Compound  Space group  Functional  Remark  Result
orthorhombic ordered CdTe₀.₇₅Se₀.₂₅  Ama2, orthorhombic  ML-r2SCAN+rVV10  -  predicted energy band gap 1.05 eV
melt-quenched amorphous Si₀.₈₉Y₀.₀₉Al₀.₀₂O₁.₉₄₅  -  ML-HSE06  a learned potential made the glass  predicted gap with tail states 6.16 eV
melt-quenched amorphous Sr₀.₃₇Si₀.₂₉Al₀.₂₄Ta₀.₁O₁.₅₆  -  ML-r²SCAN  a learned potential made the glass  formation energy -3.16 eV/atom
Sn2PoSe6  C2/m  ML-DD-RSH-CAM with spin-orbit coupling  -  predicted energy band gap 0.88 eV